Surrogate-model predictions for real and hypothetical materials

| Compound | Functional | Remark | Unrelaxed work of separation [J m⁻²] |
|---|---|---|---|
| a-ZrO2/Ru3Cr interface | ML-r2SCAN | a learned potential made the glass | 2.33 |
| PtV on amorphous HfO2 | ML-r2SCAN | a learned potential made the glass | 2.92 |
| crystalline Co3Ir on amorphous HfO2 | ML-r2SCAN | a learned potential made the glass | 1.73 |
| a-ZrO2/IrZn interface | ML-r2SCAN | a learned potential made the glass | 1.44 |
| a-SiO2/crystalline Ti3YN4 interface | ML-r2SCAN | a learned potential made the glass | 1.17 |
| a-HfSiO4/crystalline Al3Mo interface, interfacial oxygen 2 nm⁻² | ML-r2SCAN | a learned potential made the glass | 1.32 |
| a-ZrO2/In3Ni interface | ML-r2SCAN | a learned potential made the glass | 0.40 |
| a-ZrO2/CaSi3 interface | ML-r2SCAN | a learned potential made the glass | 2.07 |
| a-HfO2/NbFe interface, interfacial oxygen 2 nm⁻² | ML-r2SCAN | a learned potential made the glass | 3.24 |
| crystalline VW on amorphous ZrO2 with 4.5 O/nm² between them | ML-r2SCAN | a learned potential made the glass | 3.53 |
| crystalline Ta3Pt on amorphous ZrO2 with 2 O/nm² between them | ML-r2SCAN | a learned potential made the glass | 3.94 |
| a-HfSiO4/crystalline Ni3Ta interface | ML-r2SCAN | a learned potential made the glass | 1.97 |
| a-SiO2/largely disordered Hf3Pt interface | ML-r2SCAN | a learned potential made the glass | 3.41 |
| crystalline NbTiN2 on amorphous Al2O3 with 7 O/nm² between them | ML-r2SCAN | a learned potential made the glass | 3.87 |
| a-ZrO2/GaTi interface, interfacial oxygen 4.5 nm⁻² | ML-r2SCAN | a learned potential made the glass | 3.61 |
| LuBe on amorphous HfSiO4 | ML-r2SCAN | a learned potential made the glass | 3.02 |